Formula, Space group, Theory, Magnetization [T]
Cs2Rb5Cu2I8, C2, ML-r²SCAN+rVV10, 0.011